Surrogate-model predictions for materials that may not exist (not first-principles results).

amorphous HfSrO3 on Ga2AsSb
functional: ML-r²SCAN with hybrid band edges
remark: a learned potential made the glass; this method failed a lab check
conduction band offset (CBO, barrier for electrons): 2.38 eV

hexagonal CdSe(10-10) contacted by B32 LiGa(110)
functional: ML-r²SCAN+rVV10 with HSE06 band edges
remark: this method failed a lab check
n-type Schottky barrier: -0.14 eV

(100) VPbO3F surface [P2_1/c, #14]
functional: ML-r²SCAN+rVV10
E_vac − E_VBM: 6.78 eV

RbPrScS5 (rubidium praseodymium scandium sulfide) [Pbam, #55]
functional: ML-r²SCAN+rVV10
CBM effective mass: 0.80 m_e

amorphous Nb84N16 at 2.564 g/cm³
functional: ML-r²SCAN+rVV10
remark: a learned potential made the glass
formation energy per atom: -0.12 eV atom⁻¹

double-layer AgBiP2Se6
functional: ML-r²SCAN+rVV10
remark: this method failed a lab check
reversible work of separation per unit interface area: 0.262 J/m2

W2SeS3 [Pm, #6], phosphorus substituting for selenium, optimal growth conditions for forming the defect
functional: ML-r²SCAN+rVV10 with HSE06 band edges
remark: further charges may be stable
formation energy ΔEf with the Fermi level at the center of the bandgap: 0.38 eV

amorphous SiO2/HfO2 with an oxide layer of 50% Al and 50% Pa
functional: ML-r²SCAN
remark: a learned potential made the glass; this method failed a lab check; the HfO2 is largely crystalline
Vth change: -0.006 V

AgCd2GaTe4 (silver cadmium gallium telluride) [I-42m, #121], (102) face
functional: ML-r²SCAN+rVV10
surface energy σ: 0.39 J/m2

GaScSiO5 [Pnma, #62], neutral silicon vacancy, under silicon-rich conditions
functional: ML-r²SCAN
defect formation energy: 13.53 eV

MgAs2O6 [P6_3/mcm, #193]
functional: ML-r²SCAN
CBM effective mass: 0.40 m_e

Ga(IO3)3 [P63], (10-10) surface, from the bulk band edges
functional: ML-HSE06
E_vac − E_VBM: 9.39 eV

CaSrGe2O6 [C2/c, #15], nitrogen substituting for oxygen
functional: ML-r²SCAN with HSE06 band edges
remark: further charges may be stable
(-1/0) acceptor level above the valence band: 2.01 eV

amorphous C94H6 at 2.857 g/cm³
functional: ML-r²SCAN+rVV10
remark: a learned potential made the glass
modulus of elasticity: 586 GPa

Zn7Be8NiS16 (zinc beryllium nickel sulfide) [P1, #1]
functional: ML-r²SCAN
κL (avg., isotopically pure, 300 K, r2SCAN-BTE): 12.7 W/m-K

Pb12ZnMgCa3Se17 [R3m, #160]
functional: ML-HSE06
predicted E_gap: 1.00 eV